Source of all values: a machine-learned model estimating the named method's output, not calculations or measurements. Some random noise has been added.

Method: surrogate HSE06; property: pair dissociation energy (energy needed to split the neutral pair into isolated neutral defects); structure: Zn at an interstitial site paired with interstitial Ru at nearest-neighbour distance in quartz-type GeO2; value: about 0.93 eV.
For the defect-pair binding energy of a single Ta atom replacing Ti adjacent to Au at an interstitial site in rutile TiO2 (remark: all defects neutral), surrogate HSE06 yields 1.91 eV.
The entry for a pair of adjacent defects in bulk hexagonal BN comprising an extra Ti atom between lattice sites and one As atom in place of a host N atom records the surrogate HSE06 binding energy (energy released when two neutral defects form a neutral pair) as about 1.03 eV.
The pair binding strength (energy by which the neutral pair lies below its separate neutral constituents) for one Ta atom in place of a host Ga atom directly beside a single P atom replacing Ga in In0.5Ga0.5As, with In and Ga in alternate (001) planes (the real alloy is mostly random), according to surrogate HSE06, is about 1.16 eV.
The pair binding energy for one Pd atom in place of a host Zn atom adjacent to one Zn atom in an interstitial position in ZnS (remark: all defects neutral), according to surrogate HSE06, is 2.8 eV.
Estimated binding energy (drop in energy from two distant neutral defects to one neutral pair) for Ru at a site normally held by Al directly beside one Cu atom in an interstitial position in θ-Al2O3 (surrogate HSE06): 1.0 eV.
[surrogate HSE06] The defect-defect binding energy for an interstitial S atom next to the Al interstitial in zinc-blende GaSb (remark: all defects neutral) is 1.2 eV.
The entry for Ga occupying one Hf site and the Zr monovacancy side by side in HfZrO4 (remark: all defects neutral) records the surrogate HSE06 defect-pair binding energy as 0.1 eV.
Estimated binding energy (drop in energy from two distant neutral defects to one neutral pair) for Re on the Zn sublattice next to the Si-on-Zn substitution in wurtzite ZnO (surrogate HSE06): about 0.0 eV.
The table lists the surrogate HSE06 binding energy (separated minus paired, all defects neutral) for P occupying one Te site in the first coordination shell of one O atom in place of a host Te atom in zinc-blende ZnTe as 0.3 eV.
We report the surrogate HSE06 binding energy (cost of moving the two defects far apart, all species neutral) for the 1NN complex of Cl substituting for N with one H atom in an interstitial position in wurtzite AlN as 0.82 eV.
For the neutral-pair binding energy (positive when the pair is more stable than its separate neutral parts) of the 1NN complex of a single Pt atom replacing Ga with a single Co interstitial in zinc-blende GaAs, surrogate HSE06 yields 1.2 eV.
Here the binding energy (drop in energy from two distant neutral defects to one neutral pair) for the nearest-neighbour configuration of a single Pd atom replacing Ce and the Na-on-Ce substitution in CeO2 is given by surrogate HSE06 as about -0.2 eV.
Surrogate HSE06 puts the binding energy (separated minus paired, all defects neutral) for Ti occupying one Zn site and the Zn_i defect in adjacent positions in the wurtzite ZnO lattice at 0.0 eV.
We consider a defect pair in HfZrO4 with one Ge atom in place of a host Hf atom next to the F-on-O substitution (remark: all defects neutral), for which the surrogate HSE06 binding energy is 1.32 eV.
